A fitted model's guesses for materials that may not exist (not calculations):

Compound & Theory & Remark & Result \\
\hline
a-Sr$_{0.59}$Si$_{0.38}$Mg$_{0.03}$O$_{0.778}$N$_{0.401}$ & ML-r²SCAN & a learned potential made the glass & predicted gap with tail states 2.38 eV \\
film of Ni (001) on BaSO$_{4}$ (100) (baryte type) & ML-r2SCAN+rVV10 with HSE06 band edges & - & electron barrier 3.23 eV \\